Estimates for ideal, clean interfaces

YCu₅(101̄0)/NbPd₃(001) by ML-predicted r2SCAN+rVV10 → ideal work of separation 3.5 J/m²
HfB₁₂(100)/Ho(101̄0) by ML-predicted r2SCAN+rVV10 → ideal work of separation 4.25 J/m²